# Approximate values from a learned model for possibly hypothetical materials

When the a-SiO₂/a-HfO₂ interface with PoO_x interlayer (Po dose 3.6×10¹⁴ cm⁻²) is calculated with ML-r²SCAN (remark: a learned potential made the glass; this method failed a lab check; the HfO2 is largely crystalline), the ΔVth is -0.84 V. When SiO₂/HfO₂ (amorphous, oxide dipole layer with Mo/Pm = 50/50) is calculated with ML-r²SCAN (remark: a learned potential made the glass; this method failed a lab check; the HfO2 is largely crystalline), the ΔVth is -0.35 V. We ran ML-r²SCAN on SiO₂/HfO₂ (amorphous, oxide dipole layer with Pm/Dy = 75/25) (remark: a learned potential made the glass; this method failed a lab check; the HfO2 is largely crystalline) and found that its ΔVth is -0.51 V. We ran ML-r²SCAN on SiO₂/HfO₂ (amorphous, oxide dipole layer with P/Pa = 75/25) (remark: a learned potential made the glass; this method failed a lab check; the HfO2 is largely crystalline) and found that its ΔVth is -0.56 V.